Machine-learning estimates, not calculations

estimated r2SCAN+rVV10 run on Zn(0001)/PbWO4(101) stack (remark: this method failed a lab check: a work of adhesion's change between two substrates) finished: work of separation = 0.5 J m-2
estimated r2SCAN+rVV10 run on Y(0001) on ZrC(001) (rock salt structure) (remark: this method has passed no lab check, and failed one on pairs that react) finished: work of separation = 2.6 J m-2